# Approximate values from a learned model for possibly hypothetical materials

Formula	Method	Remark	Unrelaxed interfacial separation energy per unit area [J/m^2]
ZrLa on amorphous HfO2	ML-r2SCAN meta-GGA	a learned potential made the glass	3.01